Compound & Symmetry & System & Theory & Remark & Result \\
\hline
Al1 O3 Rh1(10-11) surface & P6$_3$/mmc, no. 194 & - & ML-r2SCAN & - & height of occupied surface states above the valence-band maximum (VBM) 0.373 eV \\
Cr1 Ge1 Mo1 Ni6 Si1 & P4/mmm, no. 123 & - & ML-r2SCAN & - & absorption cross section per unit volume of a small sphere in water from 400 to 700 nm 13.5 μm²/μm³ \\
Er1 Rb1 S2 & R-3m, no. 166 & absolute temperature 300 K & ML-r2SCAN+rVV10 & - & median mean free path (MFP) of heat-conducting phonons 26.3 nm \\
amorphous Ge84Ba16 oxide & - & - & ML-r2SCAN+rVV10 & a learned potential made the glass & avg. bond length 2.044 angstrom \\
H16 N13 Rh1 & P-1, no. 2 & - & ML-r2SCAN with spin–orbit coupling & - & E$_g$ (r2SCAN+SOC) 2.09 eV \\
Ag1 Ca1 N1 & C2/m, no. 12 & - & ML-r2SCAN+rVV10 & - & incompressibility K 63 GPa \\
Au7 Ca2 Mg1 & P-4m2, no. 115 & - & ML-r2SCAN & - & predicted band gap with SOC 0.00 eV \\
In$_{0.8125}$Ga$_{0.1875}$As$_{0.0625}$P$_{0.9375}$/In$_{0.3125}$Al$_{0.1875}$Ga$_{0.5}$As heterojunction, (001) orientation, at the in-plane lattice constant of In$_{0.2}$Ga$_{0.8}$As & - & - & ML-HSE06 with spin–orbit coupling & - & predicted E$_g$(In$_{0.8125}$Ga$_{0.1875}$As$_{0.0625}$P$_{0.9375}$) 1.46 eV \\